Machine-learning estimates, not calculations

Task: estimate the surrogate HSE06 result for the V_Al-Li_i complex in α-Al2O3 in R-3c (remark: shallow levels aren't counted).
Answer: transition level above valence band (+3/+2) 0.1 eV

Q: What does surrogate HSE06 give for the nearest-neighbour pair of Sr occupying one Hf site and Lu occupying one Hf site in HfO2 in Pca21 (remark: shallow levels aren't counted)?
A: The +1/0 level relative to the VBM is 0.58 eV.

Task: estimate the ML-estimated HSE06 result for a Cu atom occupying a B site paired with substitutional O on the N sublattice in h-BN in P63/mmc (remark: shallow levels aren't counted).
Answer: location of ε(+1/0) above the valence band edge 0.28 eV

Q: What does ML-predicted HSE06 give for a complex of the C-on-O substitution and Fe at a site normally held by Ga at nearest-neighbour separation in monoclinic Ga2O3 (remark: shallow levels aren't counted)?
A: The transition level above valence band (+3/0) is 2.5 eV.

Q: What does ML-estimated HSE06 give for B substituting for Y as a nearest neighbour of Be at a site normally held by Y in bixbyite Y2O3 (remark: shallow levels aren't counted)?
A: The ε(+1/0) referenced to the valence band edge is 1.38 eV.

Task: estimate the surrogate HSE06 result for a single Cu atom replacing C next to Ge substituting for Si in 4H-SiC (remark: shallow levels aren't counted).
Answer: +1/0 thermodynamic level (from VBM) 0.62 eV

Task: estimate the ML-predicted HSE06 result for a nearest-neighbor pair of an O interstitial and W in place of one Ga atom in wurtzite GaN in P63mc (remark: shallow levels aren't counted).
Answer: ε(+3/+1) above the valence band maximum 0.99 eV

Q: What does estimated HSE06 give for one C atom in place of a host O atom immediately neighbouring Mn at an interstitial site in Hf0.5Zr0.5O2 in hafnia's polar orthorhombic form, with Hf and Zr in alternate (001) planes (remark: shallow levels aren't counted)?
A: The -1/-2 thermodynamic level (from VBM) is 4.62 eV.

Q: What does surrogate HSE06 give for an interstitial Li atom and C substituting for In on neighbouring sites in bixbyite In2O3 in Ia-3 (remark: shallow levels aren't counted)?
A: The thermodynamic +3/+2 level above the valence band is 0.1 eV.

Task: estimate the estimated HSE06 result for a complex of a Si atom occupying a Zr site and a Fe_i interstitial in monoclinic ZrO2 in P21/c (remark: shallow levels aren't counted).
Answer: location of ε(+2/+1) above the valence band edge 2.46 eV

Task: estimate the estimated HSE06 result for the nearest-neighbour configuration of the Li_Ge substitutional defect and substitutional P on the Ge site in quartz-type GeO2 (remark: shallow levels aren't counted).
Answer: ε(+1/0) − E_V 1.26 eV

Task: estimate the estimated HSE06 result for a Se_Si substitution paired with the Si vacancy in zinc-blende SiGe in F-43m (an ordered alloy) (remark: shallow levels aren't counted).
Answer: 0/-1 thermodynamic level (from VBM) 0.68 eV

Q: What does estimated HSE06 give for a C atom occupying a Si site next to a Nb atom occupying a Si site in α-quartz SiO2 (remark: shallow levels aren't counted)?
A: The ε(-1/-2) referenced to the valence band edge is 7.66 eV.

Task: estimate the estimated HSE06 result for a nearest-neighbor pair of interstitial iron and a S_C substitution in cubic diamond (C) (remark: shallow levels aren't counted).
Answer: E(+3/+2) − E_VBM 0.33 eV

Task: estimate the ML-predicted HSE06 result for the Cl_Si-Se_Si pair in diamond cubic Si in Fd-3m (remark: shallow levels aren't counted).
Answer: +3/+2 level, VBM-referenced 0.25 eV